# Properties predicted by machine learning

Calculations on Ta3Mn8Ga (space group P3m1) with ML-DFT-PBEsol yield a K0 of 259 GPa.
With ML-r2SCAN+rVV10, we obtain for amorphous (SiO2)0.65(Al2O3)0.204(P2O5)0.07(ZrO2)0.076 (remark: a learned potential made the glass) an energy of formation from the elements of -2.99 eV/atom.
With ML-r2SCAN+U, we obtain for the (001) surface of SnSi2O5 (space group P21/c) an E_surf of 0.51 J/m2.
Calculations on amorphous SiO2/HfO2 with an oxide layer of 50% La and 50% Gd with ML-DFT-r2SCAN (remark: a learned potential made the glass; this method failed a lab check; the HfO2 is largely crystalline) yield a Vth shift of -0.564 V.
Calculations on Y4InN3 (space group P63/mmc) with ML-DFT-r2SCAN yield an electron-phonon resistivity at 300 K of 28.0 μΩ·cm.
Calculations on a film of amorphous Sc0.8Zn0.2O1.4 on Si with ML-r2SCAN with hybrid band edges (remark: a learned potential made the glass; this method failed a lab check) yield a conduction-edge offset (Sc0.8Zn0.2O1.4 relative to Si) of 1.40 eV.
With ML-DFT-r2SCAN, we obtain for amorphous (Al2O3)0.4(ZrO2)0.4(Y2O3)0.2 (remark: a learned potential made the glass) a static k value of 14.9.
With ML-r2SCAN+rVV10 with HSE06 band edges, we obtain for substitutional boron on the selenium site in CdSe (space group F-43m) (in the growth regime where the defect forms most readily) (remark: further charges may be stable) a midgap formation energy of 3.79 eV.
With ML-r2SCAN with HSE06's shift, we obtain for amorphous Ge24Se70S6 (at.%) (remark: a learned potential made the glass; this method failed a lab check) an estimated optical band gap (Tauc) of 1.80 eV.
Calculations on the (021) face of Th2PdAl3 (space group Fmmm) with ML-r2SCAN+rVV10 yield an E_vac − EF of 3.66 eV.
Calculations on MoW on amorphous ZrO2 with 7 O/nm² between them with ML-DFT-r2SCAN (remark: a learned potential made the glass; this method failed a lab check) yield an effective workfunction Φ_eff of 4.31 eV.
With ML-r2SCAN+rVV10 with HSE06 band edges, we obtain for ML PtTe2 supported on Sn(101) (remark: this method failed a lab check) a ΦBn of 0.70 eV.
With ML-DFT-r2SCAN, we obtain for one magnesium and one dysprosium atom with their lattice sites swapped in Dy6Hf3Mg2NiO18 (space group P-1) (charge: 0) an energy required to interchange two atoms on nearby lattice sites of 1.14 eV.
Calculations on amorphous Zr62B16N22 (at.%) with ML-DFT-r2SCAN (remark: a learned potential made the glass) yield an energy of formation from the elements of -0.82 eV/atom.
With an ML model of the study of a defect (r2SCAN, against HSE06's band edges), we obtain for a hydrogen interstitial defect in BaMg2O3 (space group Immm) (remark: further charges may be stable) a defect formation energy for a midgap Fermi level, minimized over the allowed atomic chemical potentials of 1.19 eV.
Calculations on amorphous Si95Hf5 oxynitride with 25% N with ML-r2SCAN+rVV10 (remark: a learned potential made the glass) yield an energy of formation from the elements of -2.43 eV/atom.